Learned estimates of DFT results for materials that may not exist.

With ML-r²SCAN+U, we obtain for RaTi<sub>2</sub>O<sub>2</sub>(PO<sub>4</sub>)<sub>2</sub> (space group P2<sub>1</sub>/c) (temperature: 300 K) a median phonon lifetime (heat-carrying modes) of 4.5 ps.
With ML-r2SCAN, we obtain for AgCF6 (space group P-1) (at 300 K) a median phonon lifetime (heat-carrying modes) of 2.74 ps.
Calculations on Pb<sub>2</sub>FeSbO<sub>6</sub> (space group P2<sub>1</sub>/c) (temperature: 300 K) with ML-r²SCAN+U yield a median phonon lifetime (heat-carrying modes) of 4.2 ps.
Calculations on Bi2Se2O (space group R3m) (at 300 K) with ML-r²SCAN+rVV10 yield a median phonon lifetime (heat-carrying modes) of 9.0 ps.
Calculations on the bismuth erbium sulfide BiEr<sub>3</sub>S<sub>6</sub> (space group P2<sub>1</sub>/m) (temperature: 300 K) with ML-r2SCAN yield a median phonon lifetime (heat-carrying modes) of 7.2 ps.
With ML-r²SCAN+rVV10, we obtain for the strontium zinc selenide SrZnSe<sub>2</sub> (space group I-42d) (temperature: 300 K) a median phonon lifetime (heat-carrying modes) of 2.65 ps.
Calculations on the cesium ytterbium sulfide CsYbS<sub>2</sub> (space group P6<sub>3</sub>/mmc) (temperature: 300 K) with ML-r²SCAN+rVV10 yield a median phonon lifetime (heat-carrying modes) of 18.3 ps.
Calculations on YSb<sub>3</sub>S<sub>6</sub> (space group Pmn2<sub>1</sub>) (temperature: 300 K) with ML-r²SCAN+rVV10 yield a median phonon lifetime (heat-carrying modes) of 7.7 ps.
With ML-r2SCAN, we obtain for SrNd2Mg2MnS7 (space group P21/m) (at 300 K) a median phonon lifetime (heat-carrying modes) of 5.4 ps.
Calculations on Ag<sub>2</sub>MgGeTe<sub>4</sub> (space group I-4) (temperature: 300 K) with ML-r²SCAN+rVV10 yield a median phonon lifetime (heat-carrying modes) of 17.5 ps.
Calculations on trirutile-type Bi<sub>2</sub>MgO<sub>6</sub> (temperature: 300 K) with ML-r²SCAN+U yield a median phonon lifetime (heat-carrying modes) of 23.9 ps.
With ML-r²SCAN+U, we obtain for the calcium iron sulfide CaFeS<sub>2</sub> (space group P-42<sub>1</sub>m) (temperature: 300 K) a median phonon lifetime (heat-carrying modes) of 5.8 ps.
Calculations on Ge<sub>2</sub>SiSe<sub>5</sub> (space group Fddd) (temperature: 300 K) with ML-r²SCAN+U yield a median phonon lifetime (heat-carrying modes) of 9.8 ps.
With ML-r²SCAN+rVV10, we obtain for the barium indium antimonide Ba<sub>3</sub>In<sub>2</sub>Sb<sub>4</sub> (space group C2/c) (temperature: 300 K) a median phonon lifetime (heat-carrying modes) of 12.6 ps.
Calculations on RhSbSe4 (space group C2/m) (at 300 K) with ML-r²SCAN+rVV10 yield a median phonon lifetime (heat-carrying modes) of 23.2 ps.
With ML-r2SCAN, we obtain for the magnesium mercury sulfide MgHgS<sub>2</sub> (space group R-3m) (temperature: 300 K) a median phonon lifetime (heat-carrying modes) of 9.2 ps.
Calculations on the magnesium gallium sulfide MgGa<sub>2</sub>S<sub>4</sub> (space group C2/c) (temperature: 300 K) with ML-r²SCAN+rVV10 yield a median phonon lifetime (heat-carrying modes) of 22.2 ps.
With ML-r2SCAN, we obtain for ZnBe<sub>4</sub>(CN<sub>2</sub>)<sub>5</sub> (space group P4<sub>2</sub>/mmc) (temperature: 300 K) a median phonon lifetime (heat-carrying modes) of 8.3 ps.
With ML-r2SCAN, we obtain for Sr<sub>3</sub>Bi<sub>3</sub>Ge<sub>2</sub>SbO<sub>14</sub> (space group P321) (temperature: 300 K) a median phonon lifetime (heat-carrying modes) of 2.06 ps.
With ML-r2SCAN, we obtain for the magnesium tantalum nitride Mg<sub>2</sub>TaN<sub>3</sub> (space group Pmm2) (temperature: 300 K) a median phonon lifetime (heat-carrying modes) of 43 ps.
With ML-r2SCAN, we obtain for Be<sub>4</sub>Cd<sub>2</sub>HgTe<sub>4</sub>S<sub>3</sub> (space group C222) (temperature: 300 K) a median phonon lifetime (heat-carrying modes) of 27.0 ps.
With ML-r²SCAN+rVV10, we obtain for RbLuMnSe3 (space group Cmcm) (at 300 K) a median phonon lifetime (heat-carrying modes) of 9.1 ps.
With ML-r²SCAN+rVV10, we obtain for Bi<sub>4</sub>S<sub>3</sub>Se<sub>3</sub> (space group Cm) (temperature: 300 K) a median phonon lifetime (heat-carrying modes) of 20.3 ps.
Calculations on the silver tungsten oxide AgWO<sub>4</sub> (space group C2/c) (temperature: 300 K) with ML-r2SCAN yield a median phonon lifetime (heat-carrying modes) of 8.2 ps.
With ML-r²SCAN+U, we obtain for ZnMnLu4O8 (space group F-43m) (at 300 K) a median phonon lifetime (heat-carrying modes) of 53 ps.
Calculations on Li<sub>2</sub>ZnSnSeS<sub>3</sub> (space group P1) (temperature: 300 K) with ML-r2SCAN yield a median phonon lifetime (heat-carrying modes) of 43 ps.
With ML-r2SCAN, we obtain for the strontium yttrium protactinium oxide Sr<sub>2</sub>YPaO<sub>6</sub> (space group P2<sub>1</sub>/c) (temperature: 300 K) a median phonon lifetime (heat-carrying modes) of 10.1 ps.
With ML-r²SCAN+rVV10, we obtain for SmPS<sub>4</sub> (space group I4<sub>1</sub>/acd) (temperature: 300 K) a median phonon lifetime (heat-carrying modes) of 25.2 ps.
Calculations on PbMgF6 (space group R-3) (at 300 K) with ML-r²SCAN+U yield a median phonon lifetime (heat-carrying modes) of 9.5 ps.
Calculations on the cesium potassium sodium sulfide CsKNa<sub>2</sub>S<sub>2</sub> (space group P4mm) (temperature: 300 K) with ML-r²SCAN+rVV10 yield a median phonon lifetime (heat-carrying modes) of 7.6 ps.
Calculations on C<sub>4</sub>S<sub>4</sub>N<sub>3</sub>O<sub>8</sub>F<sub>13</sub> (space group P-1) (temperature: 300 K) with ML-r²SCAN+rVV10 yield a median phonon lifetime (heat-carrying modes) of 4.3 ps.
Calculations on HoLa<sub>2</sub>O<sub>4</sub>I (space group P4/mmm) (temperature: 300 K) with ML-r2SCAN yield a median phonon lifetime (heat-carrying modes) of 7.1 ps.